Estimates, from a fitted model

Columns: ML-estimated melting point [K]; ML-estimated bulk modulus [GPa]; ML-estimated Debye characteristic temperature [K]
SrBr3, 770 22.6 154
Cr12P5, 1660 142 529
TeS, 589 17.0 166
Cs9Tb3BiBr18Cl3, 959 12.8 121
Ca0.7Sr0.3F2 [Fm-3m], 1580 76 450
InP2I9, 429 10.0 104
K3Eu2Cl8, 927 22.6 198
Ce2Ni17, 1546 162 370
LiIn0.81Ga0.19Te2, 944 28.4 178
Gd26Ni8Cl9, 1255 48.6 199
SrCu, 877 23.6 173
La2Pd, 1081 46.7 160
AlTe (aluminum monotelluride) [Aea2], 1182 26.0 195
RbErI4, 915 11.6 106
RbSbO3, 1679 68 340
SbBr3F6, 351 11.9 150
Zr3FeHO8, 1754 179 511
Ce0.98Bi0.02O1.97, 2851 206 450
Ca2InClO3, 1879 91 390
CaAl2Ge2O8, 1789 86 456
LaLu3ScCl3O6, 1930 94 327
RbPbF3 (rubidium lead fluoride), 893 34.1 196
VCl5, 319 9.5 169
SmRu2As2, 1838 107 297
Tl3VO4 (thallium(I) orthovanadate), 931 28.1 156
CsLiBr2, 781 16.3 158
LiIrBr4, 689 19.8 146
Er4Ti(BiO)4, 1557 71 190
Eu2Pd, 1030 32.7 150
AlIn4As3P2, 1265 66 282
MgGeS4Ag2, 1169 58 247
Ca0.26Zn0.74CrO4 [I41/a], 1093 71 377